Surrogate-model predictions for real and hypothetical materials.

We ran ML-r²SCAN+rVV10 and r²SCAN on ZnCd2SeS2 [P-1, no. 2] and found that its elastic tensor component C13 is 42 GPa.
When MgNbGe2 [P4/mmm, no. 123] is calculated with ML-DFT (r2SCAN), the elastic tensor component C13 is 70 GPa.
We ran ML-r²SCAN+U on KLiMgO2 [C2/m, no. 12] and found that its elastic tensor component C13 is 36 GPa.
When BaMn3Cr4O12 [C2/c, no. 15] is calculated with ML-r²SCAN+U, the elastic tensor component C13 is 128 GPa.
We ran ML-r²SCAN+rVV10 on Sr5Se18S12F10 [I-4m2] and found that its elastic tensor component C13 is 16 GPa.
When Th2In3FeNi6 [I222, no. 23] is calculated with ML-DFT (r2SCAN), the elastic tensor component C13 is 96 GPa.
When TiPt5Sb [P4/mmm] is calculated with ML-DFT (r2SCAN), the elastic tensor component C13 is 165 GPa.
We ran ML-DFT (r2SCAN) on Cr3RhAs [P4/mmm, no. 123] and found that its elastic tensor component C13 is 69 GPa.